According to ML-DFT (PBEsol), the (111) surface of MoTc2V in P4/mmm has a surface energy per unit area of 3.1 J/m2.
According to ML-r2SCAN meta-GGA, a (0 1 0) slab of orthorhombic Lu9Hf10N20 in Cmmm has a surface energy per unit area of 1.5 J/m2.